These calculated values have been blurred a little, so none is exact

Crystal	Space group	Case	Method	Result
α-Al2O3	R-3c	Si occupying one Al site adjacent to Si at a site normally held by Al	approximate HSE06	binding energy with pair and constituents neutral 2.09 eV
α-quartz SiO2	-	one C atom in place of a host O atom with a single Li interstitial as its nearest neighbour	approximate HSE06	E_B (neutral) 4.28 eV